Formula  Space group  Case  Functional  Remark  Result
Cd3SiS2F6  P-3m1  -  ML-r²SCAN+rVV10  -  conduction-band effective mass parallel to the ab plane 0.46 m_e
GaYTeO6  P312  -  ML-HSE06  -  predicted Eg (with SOC) 5.28 eV
Ba2Dy2Be3Si3Ag8Se18  I-42m  -  ML-r2SCAN  4f levels left out  predicted volume deformation potential of the minimum direct band gap 0.59 eV
CaBr2  P42/mnm  (211) surface, from the bulk band edges  ML-r²SCAN+rVV10  -  electron affinity χ 2.37 eV
Sr2CuAu3Ge4  Fm-3m  -  ML-r2SCAN  -  density of states at the Fermi energy 0.368 per eV per atom
ZrTaFe6 intermetallic  P-6m2  -  ML-r2SCAN  -  imaginary part of the dielectric constant due to interband transitions at 1.5 eV 33.7
CrNa2CN2  C2/m  -  ML-r²SCAN with spin–orbit coupling  -  spin-orbit-induced spin splitting in the conduction band 0.0 meV
Rb2ZnTe2 (rubidium zinc telluride)  P4_2/mcm  -  ML-r²SCAN+rVV10 shifted to the HSE06 gap  -  lowest photon energy with direct absorption coefficient α_dir ≥ 1 μm⁻¹ 2.89 eV
ferric chloride  P312  temp. 300 K  ML-r²SCAN+U+rVV10  -  lattice contribution to the thermal conductivity with 100 nm grains 2.39 W/mK
Mn2BaB2C  I4/mmm  -  ML-r2SCAN  -  average sound velocity 3.77 km/s
ZnNdAsO  P4/nmm  -  ML-r2SCAN  -  Debye temperature from the first moment of the phonon density of states 391 K
TlCr5O8 (thallium chromium oxide)  P2_1/c  -  ML-r²SCAN+U  -  predicted Eg (direct) 2.20 eV